ML estimates for materials that may not exist

formula  functional  remark  electron barrier [eV]
Al₀.₉Si₀.₁O₁.₃₃N₀.₁₅ gate dielectric on GaN  ML-r2SCAN with hybrid band edges  a learned potential made the glass; this method failed a lab check  2.6
BaO gate dielectric on InP  ML-r2SCAN with hybrid band edges  a learned potential made the glass; this method failed a lab check  1.5
ZrₓSi₁₋ₓO₂ (x = 0.6) gate dielectric on Si  ML-r2SCAN with hybrid band edges  a learned potential made the glass; this method failed a lab check  1.6
SnₓSi₁₋ₓO₂ (x = 0.6) gate dielectric on monolayer MoS₂  ML-r2SCAN with hybrid band edges  a learned potential made the glass; this method failed a lab check  -0.4
Ca₀.₅La₀.₅O₁.₀₇N₀.₁₂ gate dielectric on GaN  ML-r2SCAN with hybrid band edges  a learned potential made the glass; this method failed a lab check  0.9
amorphous BCaO3 on GaAs  ML-r2SCAN with hybrid band edges  a learned potential made the glass; this method failed a lab check  2.8
Ho₀.₆Ge₀.₄O₁.₂₄N₀.₃₁ gate dielectric on 4H-SiC  ML-r2SCAN with hybrid band edges  a learned potential made the glass; this method failed a lab check; 4f levels left out  0.1
Si₀.₈La₀.₂O₁.₉ gate dielectric on SiGe  ML-r2SCAN with hybrid band edges  a learned potential made the glass; this method failed a lab check  3.2